ML estimates for real and hypothetical materials (not first-principles results):

[ML-r2SCAN+rVV10] RbNaZrCl6 (rubidium sodium zirconium chloride) [P-31c]: electron effective mass = 17 mₑ
[ML-r²SCAN] BiPbO3 [P-1]: E_f = -1.2 eV per atom
[ML-r²SCAN] Na2CeNpS4 (sodium cerium neptunium sulfide) [P2/m], (001) surface, from the bulk band edges: valence band maximum below the vacuum level = 2.2 eV
[ML-HSE] BeCl6SbTl [P3]: predicted VBM–CBM gap = 4.7 eV